- BiAsO3 (R3m): ML-r2SCAN largest longitudinal e 1.72 C/m²
- Ag2TeSe2O (Cc): ML-r2SCAN+rVV10 and r2SCAN largest longitudinal e 1.54 C/m²